# Values estimated by a neural network

At the ML-HSE06 on a learned potential's paths level, migration of the Y vacancy in triclinic Y4Ti3O12 [#2] (ion charge: 3, path: the easiest) shows a migration barrier of 2.4 eV. According to ML-r²SCAN on a learned potential's paths, Hg migration by the interstitial mechanism in HgTiTe3 [R-3] (charge: 2, path: the easiest) has a migration barrier of 0.5 eV. According to ML-HSE06 on a learned potential's paths, migration of the O interstitial in orthorhombic Ni2W2O9 [#36] (ion charge: -2, path: the easiest) has a migration barrier of 1.1 eV. According to ML-r²SCAN on a learned potential's paths, migration of the O vacancy in tetragonal AlGeAsO6 [#102] (ion charge: -2, path: the easiest) has a migration barrier of 1.7 eV. At the ML-r²SCAN+rVV10 on a learned potential's paths level, O migration by the interstitial mechanism in C4H20FO4P [I41/a] (charge: 1, path: the easiest) shows a migration barrier of 0.6 eV. According to ML-r²SCAN+rVV10 on a learned potential's paths, Se migration by the vacancy mechanism in Bi8Se9 [R-3m] (path: the easiest) has a migration barrier of 1.3 eV. According to ML-r²SCAN on a learned potential's paths, Pt migration by the vacancy mechanism in PtO [P63/mmc] (path: the easiest) has a migration barrier of 1.5 eV. At the ML-HSE06 on a learned potential's paths level, migration of the As vacancy in trigonal PtSi2As4 [#147] (path: the easiest) shows a migration barrier of 1.1 eV. At the ML-r²SCAN on a learned potential's paths level, migration of the Ga interstitial in hexagonal Ti5Ga3S [#193] (path: the easiest) shows a migration barrier of 0.5 eV. At the ML-HSE06 on a learned potential's paths level, migration of the Ca vacancy in orthorhombic calcium borohydride borate [#36] (ion charge: 2, path: the easiest) shows a migration barrier of 1.3 eV. According to ML-r²SCAN on a learned potential's paths, migration of the La vacancy in tetragonal LaRh6Ge3As [#119] (path: the easiest) has a migration barrier of 3.5 eV. At the ML-r²SCAN on a learned potential's paths level, migration of the Ge vacancy in orthorhombic Rh2PtGe3 [#62] (path: the easiest) shows a migration barrier of 1.1 eV. According to ML-r²SCAN on a learned potential's paths, In migration by the interstitial mechanism in Ga7InP8 [F-43m] (charge: 3, path: the easiest) has a migration barrier of 0.9 eV. At the ML-HSE06 on a learned potential's paths level, Ni migration by the vacancy mechanism in Tm3NiAlS7 [P63] (charge: 2, path: the easiest) shows a migration barrier of 1.0 eV. At the ML-HSE06 on a learned potential's paths level, Co migration by the vacancy mechanism in Na2CoSe2 [Ibam] (charge: 1, path: the easiest) shows a migration barrier of 0.8 eV. At the ML-r²SCAN on a learned potential's paths level, Se migration by the interstitial mechanism in SiSe2 [P42/mnm] (path: the easiest) shows a migration barrier of 0.4 eV. According to ML-HSE06 on a learned potential's paths, migration of the La vacancy in monoclinic lanthanum(III) tungstate [#15] (ion charge: 3, path: the easiest) has a migration barrier of 1.8 eV. At the ML-r²SCAN on a learned potential's paths level, migration of the Pt vacancy in hexagonal Zr8Ge3Pt2N3 [#194] (path: the easiest) shows a migration barrier of 1.7 eV. At the ML-HSE06 on a learned potential's paths level, migration of the Ca vacancy in orthorhombic Ba2Ca4Sb2As4O21 [#19] (ion charge: 2, path: the easiest) shows a migration barrier of 1.3 eV. At the ML-HSE06 on a learned potential's paths level, migration of the O vacancy in orthorhombic Sr7Al2Pt3O16 [#63] (ion charge: -2, path: the easiest) shows a migration barrier of 1.0 eV. According to ML-HSE06 on a learned potential's paths, migration of the Si interstitial in monoclinic AlSiS3 [#12] (ion charge: 3, path: the easiest) has a migration barrier of 0.9 eV. At the ML-r²SCAN on a learned potential's paths level, Y migration by the vacancy mechanism in Y [P63/mmc] (path: the easiest) shows a migration barrier of 0.6 eV. At the ML-r²SCAN on a learned potential's paths level, migration of the Ba vacancy in monoclinic Ba4YbO(BO3)3 [#8] (ion charge: 2, path: the easiest) shows a migration barrier of 1.0 eV. According to ML-HSE06 on a learned potential's paths, La migration by the vacancy mechanism in LaNbO4 [P-1] (charge: 2, path: the easiest) has a migration barrier of 2.1 eV. According to ML-r²SCAN on a learned potential's paths, migration of the N vacancy in monoclinic InTiWN2 [#12] (path: the easiest) has a migration barrier of 2.2 eV. According to ML-r²SCAN on a learned potential's paths, migration of the S interstitial in hexagonal CdTaS2 [#194] (path: the easiest) has a migration barrier of 0.6 eV. According to ML-HSE06 on a learned potential's paths, Sr migration by the vacancy mechanism in Sr5Pa4O15 [P-3c1] (charge: 2, path: the easiest) has a migration barrier of 1.1 eV. According to ML-r²SCAN+rVV10 on a learned potential's paths, Se migration by the vacancy mechanism in K2Sc5U2Fe2Se8 [I-4m2] (path: the easiest) has a migration barrier of 1.7 eV. At the ML-r²SCAN on a learned potential's paths level, migration of the K vacancy in rhombohedral K8H3O [#166] (path: the easiest) shows a migration barrier of 0.3 eV. According to ML-HSE06 on a learned potential's paths, migration of the Tl vacancy in monoclinic Li2Sc9Tl6Cu5Te4S18 [#6] (ion charge: 1, path: the easiest) has a migration barrier of 0.7 eV. According to ML-r²SCAN on a learned potential's paths, Cl migration by the vacancy mechanism in Nd3Sn2S8Cl [C2/c] (charge: -1, path: the easiest) has a migration barrier of 1.4 eV. According to ML-r²SCAN+rVV10 on a learned potential's paths, Pu migration by the interstitial mechanism in K2YPuSe4 [P2/m] (charge: 2, path: the easiest) has a migration barrier of 1.3 eV.